Estimates for ideal, clean interfaces

- C2/m NbAs2(001) on I4/mmm Ca2ZnN2(001): ML-predicted r2SCAN+rVV10 (remark: this method failed a lab check: work of separation) interfacial work of separation 1.5 J/m2
- TbMg (110) with an yttrium dihydride (110) overlayer: ML-predicted r2SCAN+rVV10 interfacial work of separation 1.8 J/m2
- TiGa<sub>3</sub> (001) with a molybdenum diboride (01-12) overlayer: ML-predicted r2SCAN+rVV10 interfacial work of separation 3.6 J/m2
- rubidium hexachloroplatinate (110) with a tantalum tetratelluride (100) overlayer: ML-predicted r2SCAN+rVV10 (remark: this method failed a lab check: work of separation) interfacial work of separation 0.2 J/m2